Q: What does ML-r²SCANh give for Cd<sub>2</sub>TeSe (No. 122) (remark: without LO-TO splitting)?
A: The top zone-centre optical mode is 182 cm^-1.

Q: What does ML-r²SCAN+rVV10 give for the (001) surface of TiF<sub>4</sub> (No. 139)?
A: The IP is 10.3 eV.

Q: What does ML-r²SCAN+rVV10 give for the (10-1) surface of BaYAgS<sub>3</sub> (No. 11)?
A: The specific surface energy is 0.7 J m-2.

Q: What does ML-r2SCAN meta-GGA give for GaAl<sub>2</sub>P<sub>3</sub> (No. 36)?
A: The low-frequency dielectric constant is 10.

Q: What does ML-r²SCAN+rVV10 with HSE06 band edges give for P-3m1 Sb2Te(0001) on I4mm BaSrTi2O6(110) [perovskite (100)] (remark: this method failed a lab check)?
A: The barrier height Φ<sub>Bn</sub> is 0.9 eV.

Q: What does ML-r2SCAN meta-GGA give for K2Sr2(CO3)3 (P1)?
A: The ε<sub>∞</sub> is 2.5.

Q: What does ML-r²SCAN+rVV10 with HSE06 band edges give for Cmmm BiTi8O7(010) on Fm-3m Cs2PtCl6(110) (remark: this method failed a lab check)?
A: The barrier height Φ<sub>Bn</sub> is 0.7 eV.

Q: What does ML-HSE06+SOC give for the Al<sub>0.0625</sub>Ga<sub>0.9375</sub>As<sub>0.9375</sub>Sb<sub>0.0625</sub>/Al<sub>0.625</sub>Ga<sub>0.375</sub>As heterojunction, strained to In<sub>0.625</sub>Al<sub>0.375</sub>As (001) (remark: this method failed a lab check)?
A: The VBM of Al<sub>0.0625</sub>Ga<sub>0.9375</sub>As<sub>0.9375</sub>Sb<sub>0.0625</sub> relative to Al<sub>0.625</sub>Ga<sub>0.375</sub>As is 0.4 eV.

Q: What does ML-r²SCAN+rVV10 with HSE06 band edges give for cubic PbSe(110)/cubic Si(110)?
A: The VBM of PbSe relative to Si is 0.0 eV.

Task: estimate the ML-r²SCAN+rVV10 result for Ac2TeS (I41/amd).
Answer: modulus of rigidity (G) 28 GPa

Q: What does ML-r²SCAN+rVV10 give for glassy Si<sub>0.59</sub>Y<sub>0.41</sub>O<sub>1.795</sub> (remark: a learned potential made the glass)?
A: The tensile modulus is 87 GPa.

Task: estimate the ML-DFT (PBEsol) result for Cr3AsS (R3c).
Answer: bulk modulus B<sub>0</sub> 166 GPa

Q: What does ML-r²SCAN with hybrid band edges give for a-Sc<sub>2</sub>Zr<sub>2</sub>O<sub>7</sub>/single-layer MoSe<sub>2</sub> (remark: a learned potential made the glass; this method failed a lab check)?
A: The conduction band offset (CBO, Sc<sub>2</sub>Zr<sub>2</sub>O<sub>7</sub> relative to MoSe<sub>2</sub>) is 1.9 eV.

Q: What does ML-r2SCAN meta-GGA give for the (111) surface of SrAg2O4 (Pnma)?
A: The IP is 5.2 eV.

Q: What does ML-r2SCAN meta-GGA give for the (100) surface of AlRhZn (No. 63)?
A: The work function is 4.6 eV.

Task: estimate the ML-r2SCAN meta-GGA result for crystalline NbZr deposited on a-ZrO<sub>2</sub> (remark: a learned potential made the glass).
Answer: work of adhesion W<sub>ad</sub> for rigid separation 4.0 J m-2

Task: estimate the ML-r2SCAN meta-GGA result for AlP<sub>3</sub>N<sub>6</sub> (No. 1).
Answer: modulus of rigidity (G) 119 GPa

Q: What does ML-r2SCAN meta-GGA give for TcCo3 (P63/mmc)?
A: The modulus of rigidity (G) is 106 GPa.

Q: What does ML-r²SCAN+rVV10 give for C4H6B12Cs2I12S2 (C2/m)?
A: The electron effective mass is 1.2 m_0.

Task: estimate the ML-r2SCAN meta-GGA result for melt-quenched amorphous Au<sub>0.63</sub>La<sub>0.06</sub>W<sub>0.06</sub>B<sub>0.25</sub> (remark: a learned potential made the glass; the modulus is about 15% above a fully relaxed glass's).
Answer: tensile modulus 79 GPa

Q: What does ML-r²SCAN+rVV10 give for single-layer GaSe supported on Zr(0001)?
A: The work of adhesion W<sub>adh</sub> for rigid separation is 4.6 J m-2.

Task: estimate the ML-r²SCAN+U result for the (112) surface of BaCa<sub>6</sub>MnO<sub>8</sub> (No. 123).
Answer: IP 3.0 eV

Task: estimate the ML-r2SCAN meta-GGA result for TlSbI<sub>4</sub> (No. 10).
Answer: ε<sub>∞</sub> 6.3

Task: estimate the ML-r2SCAN meta-GGA result for a Sc<sub>5</sub>Si<sub>3</sub>/CdTe(110) Schottky junction.
Answer: interface energy -0.1 J m-2